Crystal; Method; Remark; Barrier height ΦBn [eV]
Pnma Ru4Si3(010) on F-43m CuI(110); ML-r2SCAN+rVV10 with HSE06 band edges; this method failed a lab check; 1.57
NiSi (111) on top of YOF (0001), coincidence cell 2; ML-r2SCAN+rVV10 with HSE06 band edges; this method failed a lab check; 2.94
ZrW2 (110) on top of WS2 (0001); ML-r2SCAN+rVV10 with HSE06 band edges; this method failed a lab check; 0.59
InTe (111) on top of GaSb (100); ML-r2SCAN+rVV10 with HSE06 band edges; this method failed a lab check; 0.60